A fitted model's guesses for possibly hypothetical materials (not simulated directly)

[ML-r2SCAN+rVV10 with HSE06 band edges] AgGaS₂ (101)/BaAu₂P₄ (001) interface: valence offset (film less substrate) = -0.9 eV
[ML-r2SCAN] NdAu₃Cu₇ (0001) surface (R3̄c, rhombohedral): work function = 4.1 eV
[ML-r2SCAN+rVV10 with HSE06 band edges] C (111) (diamond type) covered by Na (110): electron barrier = 3.5 eV
[ML-HSE06] BaZn₂Si₂O₇ (Cmcm, orthorhombic), C dopant on an O site (C_O) (remark: further charges may be stable): transition level above valence band (0/-1) = 3.2 eV
[ML-r2SCAN+rVV10] Co(0001) on VC(110) (rock salt structure) (remark: this method failed a lab check): work of separation = 4.7 J/m²
[ML-r2SCAN] Ba₂RhNpS₆ (510) surface (C2/m, monoclinic): ionization energy = 5.1 eV
[ML-PBEsol] Ta₃V₁₅SnB₁₈O₅ (120) surface (P4̄, tetragonal): work function = 4.4 eV
[ML-r2SCAN with HSE06 band edges] Zn₂SnSiAs₄ (I4̄, tetragonal), Al dopant on a Sn site (Al_Sn) (remark: further charges may be stable): transition level above valence band (0/-1) = 0.0 eV
[ML-r2SCAN] ZrSi/AlGaN₂ (0001) Schottky junction: interface energy = 0.9 J/m²
[ML-HSE06] C₁₃H₁₉Cl₂NO (102̄) surface (P1̄, triclinic), from the bulk band edges: ionization energy = 6.0 eV
[ML-r2SCAN+rVV10 with HSE06 band edges] InP (100) contacted by NiAs (101̄0) (remark: this method failed a lab check): electron barrier = 0.5 eV
[ML-r2SCAN] Ag3Ir3S8 (R-3m), neutral Ag vacancy, Ag-rich: formation energy = 1.0 eV
[ML-r2SCAN] Sn (elemental tin) (I4₁/amd, tetragonal), dilute Ag dopant: heat of solution from its element = 0.4 eV
[ML-r2SCAN+rVV10] melt-quenched amorphous indium-selenium (27 at.% In and 73 at.% Se) (remark: a learned potential made the glass): Young's modulus = 25 GPa
[ML-r2SCAN+U] Ca₃Fe₂PdO₉ (P3̄m1, trigonal): shear modulus = 74 GPa
[ML-r2SCAN+rVV10] Pt (100)/monolayer HfSe₂: unrelaxed work of separation = 1.5 J/m²
[ML-r2SCAN+rVV10 with HSE06 band edges] R-3m RbSmSe2(10-11) on I41/amd GdVO4(110) (remark: 4f levels left out): valence offset (film less substrate) = 3.3 eV
[ML-r2SCAN+rVV10 with HSE06 band edges] Fddd RuAl2(111) on Fd-3m Si(110), fit 4: valence offset (film less substrate) = 0.8 eV
[ML-HSE06 with spin–orbit coupling] InₓGa₁₋ₓN (x = 0.1875)/GaN heterostructure grown on AlN(0001) (remark: this method failed a lab check): electron barrier from the first layer into the second = 0.6 eV
[ML-HSE06 with spin–orbit coupling] In₀.₁₈₇₅Al₀.₈₁₂₅As₀.₇₅P₀.₂₅/Ge₁₋ₓSnₓ (x = 0.09375) heterostructure grown on GaAs(001) (remark: this method failed a lab check): hole barrier from the first layer into the second = -1.3 eV
[ML-r2SCAN] RuW7Si16O48 (C2): shear modulus = 57 GPa
[ML-HSE06 with spin–orbit coupling] Al0.3125Ga0.6875P0.6875Sb0.3125/Hg0.4375Zn0.5625S0.4375Se0.5625 on AlAs(001) (remark: this method failed a lab check): electron barrier from the first layer into the second = -1.0 eV
[ML-r2SCAN with HSE06's shift] melt-quenched amorphous zinc-tellurium (37 at.% Zn and 63 at.% Te) (remark: a learned potential made the glass; this method failed a lab check): estimated Tauc gap = 1.1 eV
[ML-r2SCAN] melt-quenched amorphous Al-Si-Hf-O (cation ratio Al:Si:Hf = 41:31:28) (remark: a learned potential made the glass): static dielectric constant = 9